Estimated by a model fitted to DFT

formula, theory, remark, W_sep [J/m²]
Fm-3m ThSe(100) with a Fd-3m LiZn(110) overlayer, ML-estimated r2SCAN+rVV10, -, 1.02
P-3m1 ZrS2(0001) on P3121 GaAsO4(0001), ML-estimated r2SCAN+rVV10, -, 0.49
I-42d ZnGeAs2(110) with a Pm-3m PrHg(110) overlayer, ML-estimated r2SCAN+rVV10, this method failed a lab check: work of separation, 1.83
F-43m VFeSb(110) with a P4/nmm LaOBr(001) overlayer, ML-estimated r2SCAN+rVV10, -, 0.41
Pnma LaRhO3(100) on Fm-3m CeO2(110), ML-estimated r2SCAN+rVV10, -, 1.99
P63/mmc AgAlO2(10-10) with an I-4 ZnAl2Te4(100) overlayer, ML-estimated r2SCAN+rVV10, -, 0.29
Fm-3m ZrO2(110) with a F-43m TiPtSn(110) overlayer, ML-estimated r2SCAN+rVV10, -, 2.05
Pnma Ni3B(010) with a P42/mnm CrO2(100) overlayer, ML-estimated r2SCAN+rVV10, -, 2.51
I41md NbAs(101) with a P63/mmc Mg(0001) overlayer, ML-estimated r2SCAN+rVV10, -, 1.81
Pm-3m FeRh(100) on P63/mmc Hf(10-11), ML-estimated r2SCAN+rVV10, -, 4.33
Pm-3m Sc3InN(110) with a Pm-3m ZrRh3(110) overlayer, ML-estimated r2SCAN+rVV10, -, 3.94
I4/mcm TiSb2(101) with a P63/mmc Ru(0001) overlayer, ML-estimated r2SCAN+rVV10, -, 3.3
P-6m2 TaN(10-10) with a Fm-3m ZrN(100) overlayer, ML-estimated r2SCAN+rVV10, -, 2.2
Fm-3m Pt(110) on P6/mmm ZrB2(10-11), ML-estimated r2SCAN+rVV10, -, 4.71
Cmcm YGe3(010) on Fdd2 Y3Ge5(011), ML-estimated r2SCAN+rVV10, -, 2.14
R-3 CaPtF6(11-20) with a Fm-3m TiN(100) overlayer, ML-estimated r2SCAN+rVV10, this method failed a lab check: work of separation, 2.63
Pm-3m CuAu3(111) with a Cmcm ZrSi(001) overlayer, ML-estimated r2SCAN+rVV10, -, 2.77
Pm-3m NiAl(110) on Pbcn W2C(010), ML-estimated r2SCAN+rVV10, -, 4.07
R-3m MoB2(10-14) on Pm-3m MgAg(111), ML-estimated r2SCAN+rVV10, -, 2.25
Pm-3m TbMg(111) on Pmmn Cu3Al(100), ML-estimated r2SCAN+rVV10, -, 2.56
film of In(101) on AlF3(10−10), ML-estimated r2SCAN+rVV10, this method failed a lab check: a work of adhesion's change between two substrates, 0.2
Fm-3m PbS(100) with an Immm V3B4(110) overlayer, ML-estimated r2SCAN+rVV10, this method failed a lab check: work of separation, 1.71
Cmcm HfTe5(021) with a Cmcm Y3Ge4(001) overlayer, ML-estimated r2SCAN+rVV10, -, 1.15
Cmcm CrB(111) on Pm-3m TiRu(110), ML-estimated r2SCAN+rVV10, -, 5.02
Pnma P2O5(100) with a Pm-3m PrCd(111) overlayer, ML-estimated r2SCAN+rVV10, this method failed a lab check: work of separation, 1.02
Fm-3m Pd(110) on P63/mmc Sc2O2S(0001), ML-estimated r2SCAN+rVV10, this method failed a lab check: work of separation, 1.22
Pm-3m HfIr3(100) with a P42/mnm IrO2(110) overlayer, ML-estimated r2SCAN+rVV10, -, 4
Pm-3m KZnF3(110) with a Pm-3m ThTe(110) overlayer, ML-estimated r2SCAN+rVV10, this method failed a lab check: work of separation, 1.29
Cmcm InVO4(011) with a P63/mmc K3Sb(0001) overlayer, ML-estimated r2SCAN+rVV10, -, 0.92
Pnma Ir3Si4(100) with a P63/mmc Co(10-11) overlayer, ML-estimated r2SCAN+rVV10, -, 3.83
P-3m1 SrMg2As2(10-11) with a Pm-3m YAg(111) overlayer, ML-estimated r2SCAN+rVV10, this method failed a lab check: work of separation, 1.33
R-3m NaScO2(10-14) with a P21/c TaON(100) overlayer, ML-estimated r2SCAN+rVV10, -, 0.6